Neural-network predictions for materials that may not exist (not calculations)

ML-r2SCAN and r2SCAN+rVV10 predicts that Cs2Te2S (space group Cc) has a static dielectric constant ε_0 of 9.9. ML-r2SCAN+U and HSE06 gives Ba3La2GaGe3O12 (space group I-43m) a static dielectric constant ε_0 of 19.3. ML-r2SCAN+U and HSE06 gives Mg6Nb2V3SbO18 (space group P21/c) a static dielectric constant ε_0 of 18.9. ML-r2SCAN and PBEsol+U predicts that Ca2SiF8 (space group C2/m) has a static dielectric constant ε_0 of 6.14. ML-HSEsol gives MgHgO2 (space group R-3m) a static dielectric constant ε_0 of 7.6. ML-r2SCAN+rVV10 predicts that LiBiSe2 (space group Fdd2) has a static dielectric constant ε_0 of 86. ML-r2SCAN and HSE06 gives Nd2CuAlO6 (space group P21/c) a static dielectric constant ε_0 of 18.9. ML-r2SCANh predicts that Na2Mg3Te4 (space group Ibam) has a static dielectric constant ε_0 of 10.9. ML-PBEsol+U predicts that GaVO4 (space group I-4m2) has a static dielectric constant ε_0 of 16.3. ML-DFT-r2SCAN predicts that Sn2Ta2O9 (space group P2/m) has a static dielectric constant ε_0 of 23.8. ML-r2SCANh gives GdAgTi2O6 (space group Pmn21) a static dielectric constant ε_0 of 90. ML-r2SCAN and r2SCAN+rVV10 predicts that Al2SeS2 (space group I41md) has a static dielectric constant ε_0 of 6.6. ML-HSEsol predicts that Zn3SbBr3 (space group Pm) has a static dielectric constant ε_0 of 7.6. ML-r2SCAN, with HSE06's ε∞ predicts that W7ReO16 (space group P1) has a static dielectric constant ε_0 of 16.3. ML-DFT-r2SCAN gives Ca2O3 (space group P21/c) a static dielectric constant ε_0 of 11.8. ML-DFT-r2SCAN predicts that K2Sb4O11 (space group C2/m) has a static dielectric constant ε_0 of 12.4. ML-r2SCANh predicts that K2BaTi10O22 (space group Cm) has a static dielectric constant ε_0 of 32.8. ML-DFT-r2SCAN gives CsNaSi2O5 (space group P21/c) a static dielectric constant ε_0 of 6.31. ML-DFT-r2SCAN gives Zr2Sc3TiAsO12 (space group P-1) a static dielectric constant ε_0 of 26.8. ML-r2SCAN and r2SCAN+rVV10 predicts that HgIn2Te4 (space group I-42m) has a static dielectric constant ε_0 of 14.1. ML-r2SCAN and HSE06 gives Ga2TaSbO8 (space group Cmmm) a static dielectric constant ε_0 of 24.4. ML-PBEsol+U gives MgTa6O16 (space group Pm) a static dielectric constant ε_0 of 54.9. ML-DFT-r2SCAN gives CaHgGeO4 (space group Pnma) a static dielectric constant ε_0 of 9.8. ML-DFT-r2SCAN predicts that Sc4TaNb3O16 (space group P-1) has a static dielectric constant ε_0 of 38.1. ML-DFT-r2SCAN predicts that Ba12Hf6Zr5SiO36 (space group P-3m1) has a static dielectric constant ε_0 of 39.9. ML-r2SCAN and r2SCAN+rVV10 predicts that CdSnTe2 (space group I-42d) has a static dielectric constant ε_0 of 19.3. ML-DFT-r2SCAN predicts that BaSbO2Br (space group Cmcm) has a static dielectric constant ε_0 of 11.2. ML-r2SCANh predicts that SnO (space group P212121) has a static dielectric constant ε_0 of 13.0. ML-DFT-r2SCAN gives DyP5 (space group P21/m) a static dielectric constant ε_0 of 13.7. ML-DFT-HSE06 gives La3ScAs2I3N (space group P2/m) a static dielectric constant ε_0 of 18.2. ML-r2SCAN and r2SCAN+rVV10 gives Y5AgSe8 (space group C2/m) a static dielectric constant ε_0 of 16.9. ML-DFT-r2SCAN predicts that Gd2MgHfO6 (space group P21/c) has a static dielectric constant ε_0 of 23.0.